Q: What does ML-r2SCAN with hybrid band edges give for a-Er0.6Ta0.4O1.9/GaN (remark: a learned potential made the glass; this method failed a lab check; 4f levels left out)?
A: The ΔEc (Er0.6Ta0.4O1.9 relative to GaN) is 1.6 eV.

Q: What does ML-r2SCAN+rVV10 give for monoclinic As3Mg2Sr2 (C2/m, #12)?
A: The modulus of rigidity is 35 GPa.

Task: estimate the ML-r2SCAN result for the (02-21) surface of CdGaAlGeAs4 (R3).
Answer: ionisation energy 5.2 eV

Q: What does ML-HSE06 give for a substitutional C impurity at the N site (C_N) in orthorhombic Mg2N3Sb (Cmc21, #36) (remark: further charges may be stable)?
A: The (0/1-) charge transition level above the VBM is 1.5 eV.

Task: estimate the ML-r2SCAN result for orthorhombic Br4C8PaSc8Ta3 (Cmcm, #63).
Answer: modulus of rigidity 67 GPa

Task: estimate the ML-r2SCAN result for the a-SiO2/a-HfO2 heterostructure with a ternary oxide interlayer of 75 cation% Sr and 25 cation% Sn (remark: a learned potential made the glass; this method failed a lab check; the HfO2 is largely crystalline).
Answer: Vth shift -0.91 V

Q: What does ML-r2SCAN+rVV10 with HSE06 band edges give for the CoSi2(111)/cubic GaN(110) contact (remark: this method failed a lab check)?
A: The electron barrier height is 0.6 eV.

Q: What does ML-r2SCAN give for NaLiBe2P2 (P2)?
A: The hole effective mass is 0.6 m_0.

Task: estimate the ML-r2SCAN with HSE06 band edges result for a Te monovacancy (V_Te) in trigonal AgLuTe2 (P3m1, #156) (remark: further charges may be stable).
Answer: (1+/0) charge transition level above the VBM 0.4 eV

Q: What does ML-r2SCAN give for a Mg2La contact to Ge(001)?
A: The specific interfacial energy is -1.1 J/m^2.

Task: estimate the ML-HSE06+SOC result for GaAs0.9375P0.0625/MgS0.9375Te0.0625 on In0.1875Ga0.8125As(001) (remark: this method failed a lab check).
Answer: valence-band offset (GaAs0.9375P0.0625 minus MgS0.9375Te0.0625) 1.8 eV

Q: What does ML-r2SCAN+rVV10 with HSE06 band edges give for Pmc21 AlInN2(110) [wurtzite (10-10)] on P3221 SiO2(10-10), fit 2?
A: The valence-band offset (AlInN2 minus SiO2) is 2.2 eV.